Machine-learning estimates, not calculations

| Crystal | Method | Remark | W_sep [J/m²] |
|---|---|---|---|
| film of Li2Se(110) (Fm-3m) on CuGaTe2(110) (I-42d) | surrogate r²SCAN+rVV10 | - | 0.8 |
| film of Ti3InN(100) (Pm-3m) on AuBr(001) (P42/ncm) | surrogate r²SCAN+rVV10 | this method failed a lab check: work of separation | 1.4 |
| Pm-3m TbHg(100) on Pnma SrRuO3(010) | surrogate r²SCAN+rVV10 | - | 5.1 |
| film of CeO2(110) (Fm-3m) on Gd2O3(110) (Ia-3) | surrogate r²SCAN+rVV10 | - | 2.5 |
| film of NiB(110) (Cmcm) on C(110) (Fd-3m) | surrogate r²SCAN+rVV10 | this method failed a lab check: work of separation | 4.3 |
| film of W2C(010) (Pbcn) on CaAg(010) (Cmcm) | surrogate r²SCAN+rVV10 | - | 2.4 |
| film of ZrS3(001) (P21/m) on Pr2O3(01-11) (P-3m1) | surrogate r²SCAN+rVV10 | - | 0.7 |
| Pm-3n V3Si(100) on Im-3m W(110) | surrogate r²SCAN+rVV10 | - | 5.2 |